All values below are estimates from a machine-learned model of what the named method would give, not calculations or measurements. Some random noise has been added.

The estimated HSE06 prediction for the interstitial trapping energy of the defect in Ge made by adding an interstitial Ag atom to a complex of one vacancy and two S on adjoining lattice sites (remark: all defects neutral) is 3.04 eV.
In this work, the defect-defect binding energy for a pair of adjacent defects in SiGe (F-43m) comprising Y at a site normally held by Si and the Au_Si substitutional defect (remark: all defects neutral) at the estimated HSE06 level is 0.9 eV.
Estimated HSE06 vacancy-dopant cluster binding energy (amount by which the neutral cluster lies below all its isolated neutral parts) for a cluster of three Al and one Sn substituted next to a vacancy in Ge: 2.05 eV.
For reference, the estimated HSE06 sequential binding energy (energy with which the preformed neutral cluster holds one further neutral interstitial) for interstitial Cu added to a vacancy with one Al on neighbouring lattice sites in Si (Fd-3m) is 3.0 eV.
Our estimated HSE06 estimate of the pairwise binding energy for Ge (Fd-3m) with an interstitial B atom sitting right next to Zr at an interstitial site (remark: all defects neutral) is 1.58 eV.
For the dopant-decorated vacancy CBV in silicon (remark: all defects neutral), estimated HSE06 gives the total vacancy-dopant binding energy as 1.30 eV.
